TiTaAsO6 in Cc, no. 9 was studied in ML-r2SCANh, where its high-frequency dielectric constant equals 4.80.
Within ML-r2SCAN+rVV10 with HSE06 band edges, 1L-SnS in contact with Pb(111) (remark: this method failed a lab check) is found to have an E_c − E_F at the interface of 0.77 eV.
Within ML-r²SCAN, VN/Ge(001) is found to have an interface energy E_int of 1.02 J/m².
Sr5Rh3 in I4/mcm, no. 140 was studied in ML-r²SCAN, where its intraband plasma frequency equals 2.06 eV.